* K(110) on CoSi(001) (FeSi structure): ML-r2SCAN+rVV10 (remark: this method failed a lab check) work of separation 1.2 J/m²
* NbOs in R$\bar{3}$c, no. 167, Os–Nb exchange defect, charge: 0: ML-r²SCAN energy to exchange two nearby atoms 1.3 eV